Machine-learning estimates for materials that may not exist (not simulated directly)

With ML-r2SCAN+rVV10, we obtain for La3SiI3 in I4_132 an average volume per atom of 36 A^3/atom.